Values estimated by a neural network for possibly hypothetical materials (not simulated directly)

With an ML model of a learned potential, we obtain for amorphous Ge$_{8}$Si$_{11}$Te$_{70}$Se$_{11}$ a ρ$_{mass}$ of 4.94 g cm⁻³.
Calculations on an amorphous titanium(IV) nitride gate dielectric on InGaSb$_{2}$ with ML-r²SCAN with hybrid band edges (remark: a learned potential made the glass; this method failed a lab check) yield a conduction band offset (CBO, barrier for electrons) of 1.03 eV.
Calculations on Fm-3m TmN(100) on Pa-3 MgSe2(100) with ML-r²SCAN+rVV10 with HSE06 band edges (remark: 4f levels left out) yield a band offset VBM(TmN) − VBM(MgSe$_{2}$) of 1.25 eV.
Calculations on the gold (111)/rutile-structured magnesium fluoride (100) interface with ML-r²SCAN+rVV10 with HSE06 band edges yield a Schottky barrier height for electrons of 3.25 eV.
Calculations on bilayer Nb2O5 with ML-r²SCAN+rVV10 (remark: this method failed a lab check) yield a W$_{sep}$ of 0.435 J/m2.
With ML-r²SCAN+rVV10, we obtain for amorphous Al$_{6}$As$_{16}$Se$_{78}$ (remark: a learned potential made the glass) an elastic modulus of 14.3 GPa.
With ML-RPBE, we obtain for the (11-20) surface of ZrTaB4 (space group P31m) a ΔE$_{ads}$(OH) at the RPBE level of -1.48 eV.
Calculations on the (10-10) surface of Ti2Sc2N (space group P-3m1) with ML-r2SCAN meta-GGA yield a vacuum work function of 3.31 eV.
Calculations on Rh3Se8 on GaN(000-1) with ML-r²SCAN with HSE06 band edges (remark: this method failed a lab check) yield a Schottky barrier height for electrons of 2.48 eV.
Calculations on GaZr on amorphous SiO2 with ML-r2SCAN meta-GGA (remark: a learned potential made the glass; this method failed a lab check) yield a WF_eff of 4.00 eV.
With ML-HSE06 with spin–orbit coupling, we obtain for In0.75Al0.25As0.875Sb0.125/GaSb on GaSb(110) (remark: this method failed a lab check) a band offset VBM(In$_{0.75}$Al$_{0.25}$As$_{0.875}$Sb$_{0.125}$) − VBM(GaSb) of -0.57 eV.
Calculations on K2UPuN4 (space group P-1) with ML-r2SCAN meta-GGA yield a m$_{h}$ of 2.69 m_e.
Calculations on the Te impurity in Pt at T = 550 K with ML-r2SCAN meta-GGA yield a grain boundary segregation free energy of -0.77 eV.
With ML-r²SCAN+rVV10 with HSE06 band edges, we obtain for sodium incorporated on the cadmium sublattice in Cd$_{4}$Te$_{3}$Se (space group R3m) (at the defect's most favorable μ limit) (remark: further charges may be stable) a defect formation energy with E$_{F}$ halfway between the VBM and CBM of 0.58 eV.
Calculations on Ta$_{3}$NbN$_{2}$ (space group P2/m) with ML-r2SCAN meta-GGA (remark: without LO-TO splitting) yield a highest-frequency Γ mode without LO–TO splitting of 619 cm-1.
With ML-r²SCAN+rVV10, we obtain for amorphous 80.4HfO$_{2}$·11.7Al$_{2}$O$_{3}$·7.8ZrO$_{2}$ (remark: a learned potential made the glass) a mass density ρ$_{m}$ of 8.22 g cm⁻³.